These calculated values have been blurred a little, so none is exact.

For Ga migration by the vacancy mechanism in Sc2O3 (Ia-3, bixbyite, on Sc's site, paired with a vacancy of Sc, charge -3), approximate HSE06 gives the top of the highest hop in which the guest moves as 1.74 eV.
Approximate HSE06 puts the transition level above valence band (0/-2) for As on Si's site next to Ga on Si's site in alpha-quartz SiO2 (P3221) at about 5.4 eV.
Modelling a Re_W center in 2H-tungsten diselenide (remark: the donor level of Re_W is probably too deep) with approximate HSE06, one finds that the transition level below conduction band (0/-1) is -0.3 eV.
The transition level above valence band (+1/0) for the La_Al-C_Al complex in alpha-alumina, according to approximate PBE0, is 4.73 eV.
Applied to the TaS₂–PtSe₂ monolayer interface, approximate r2SCAN+rVV10 gives the unrelaxed work of separation as about 0.39 J/m².
Question: For the V_C-O_C complex in β-silicon carbide, what is the lowest energy found relative to the nearest pair (charge +2, 4.36 Å apart) in approximate r2SCAN? Answer: 1.1 eV.
For Sb₂Te₃(0001) grown on t-HfO₂(101), we find the approximate r2SCAN+rVV10 with HSE06 band edges conduction offset (film less substrate) to be -2.4 eV.
